Rough figures, taken from calculations and perturbed at random

Formula	Case	Method	Remark	(-1/-2) level measured from the valence band maximum [eV]
polar orthorhombic HfO2	vacancy left by a missing Hf atom as a nearest neighbour of the Ti_Hf substitutional defect	approximate HSE06	the host may rearrange around Ti_Hf–v_Hf(-1); Ti_Hf–v_Hf can rearrange into a lower defect	1.92